ML-DFT-r2SCAN predicts that In₃Ge₄ in I4/mmm has an unscreened Drude plasma energy of 7.6 eV.

ML-r2SCAN + spin-orbit coupling predicts that Ca₃Sr₂Ba₄P₆ in P4/n has a r²SCAN energy gap with spin-orbit interaction of 1.4 eV.

ML-DFT-r2SCAN gives Ni₂Pd₃O₆ in I4/mmm a magnetic energy difference ΔE = E_other − EFM (lowest-energy other order) of -8 meV per magnetic atom.

ML-r2SCAN+rVV10 gives BiGa₃Ag in P2₁/m a reflectivity for light of wavelength 450 nm of 75 %.

ML-DFT-r2SCAN gives In₄Mg₆La in P6̄m2 a reflectivity for light of wavelength 450 nm of 70 %.

ML-r2SCAN+rVV10 predicts that a (101̄1)-oriented surface of ordered RuSe₁.₅S₀.₅ in R3̄ has a direction-averaged surface stress (tensile positive) of 0.2 N/m.

ML-r2SCAN+rVV10 gives InSe (0001) (P6̄m2) on HfO₂ (210) (Pca2₁) a minimum interfacial distance of 2.9 Å.

ML-r2SCAN+rVV10 predicts that Sn₂Ag₂TaSb₄Se₁₁ in P6̄m2 has a −ε′/ε″ (633 nm) of 0.0.